* Ni7 Pt4 (P-1), (01-3)-oriented surface: ML-r2SCAN surface energy 1.81 J/m²
* ErAu–InGaAs2 (001) interface: ML-r2SCAN interface energy -0.42 J/m²
* AgPt (P63/mmc), (10-11) surface: ML-r2SCAN work function 4.87 eV
* film of TiN (001) on Y2Si2O7 (111): ML-r2SCAN+rVV10 with HSE06 band edges electron barrier 1.56 eV